a-Sr–Si–Sc–O (19.5 at.% Sr, 16.6 at.% Si, 4.5 at.% Sc and 59.4 at.% O); ML-r2SCAN (remark: a learned potential made the glass); formation energy -3.24 eV/atom